ML-r²SCAN gives Li2BaGeSe2S2 (#160) a maximum k_t² of 1.32 %.
ML-r2SCAN+U and HSE06 predicts that VMgSi4O11 (#33) has a maximum k_t² of 0.73 %.
ML-r²SCAN predicts that Y2P4Se13 (#143) has a maximum k_t² of 0.63 %.
ML-r²SCAN gives Cu2Sc2O2SeS (#99) a maximum k_t² of 1.00 %.
ML-r²SCAN predicts that LaAlAg2SO3 (P2) has a maximum k_t² of 0.84 %.
ML-r²SCAN gives CoAlLiSb (#5) a maximum k_t² of 1.06 %.
ML-r2SCAN+rVV10 and r2SCAN gives Bi2Se2S (R3m) a maximum k_t² of 2.25 %.
ML-r²SCAN gives AgZn2GaO4 (I-42m) a maximum k_t² of 2.79 %.
ML-r²SCAN predicts that In2Ca3O6 (#26) has a maximum k_t² of 3.33 %.
ML-r²SCAN gives TiPN3 (#4) a maximum k_t² of 2.32 %.
ML-r²SCAN predicts that SnAuGd3S7 (#173) has a maximum k_t² of 7.91 %.
ML-r2SCAN+rVV10 and r2SCAN gives ZnCaSrSbAs (#36) a maximum k_t² of 1.42 %.
ML-r2SCAN+rVV10 and r2SCAN gives BaAu2PbSeS3 (P1) a maximum k_t² of 1.57 %.
ML-r²SCAN predicts that Zr3Y4O12 (#1) has a maximum k_t² of 1.54 %.
ML-r2SCAN+rVV10 and r2SCAN predicts that CdAg2GeTe2S2 (#5) has a maximum k_t² of 0.90 %.
ML-r²SCAN predicts that In4SiS8 (#160) has a maximum k_t² of 1.03 %.
ML-r²SCAN predicts that In2Cd3O6 (#9) has a maximum k_t² of 4.03 %.
ML-r2SCAN+rVV10 and r2SCAN predicts that MgCd2S3 (#44) has a maximum k_t² of 1.94 %.
ML-r2SCAN+U and HSE06 predicts that VCaGe4O11 (#33) has a maximum k_t² of 0.40 %.
ML-r²SCAN gives Mg4Sc6O12S (I-43m) a maximum k_t² of 0.39 %.
ML-r²SCAN predicts that SnPtO4 (#109) has a maximum k_t² of 0.11 %.
ML-r2SCAN+rVV10 and r2SCAN predicts that CdCaSrSbAs (#36) has a maximum k_t² of 0.93 %.
ML-r2SCAN+rVV10 and r2SCAN gives Co2Fe14InAl7Sb8S40 (#4) a maximum k_t² of 0.47 %.
ML-r2SCAN+U and HSE06 predicts that Ga5ZrPr3O14 (#150) has a maximum k_t² of 0.15 %.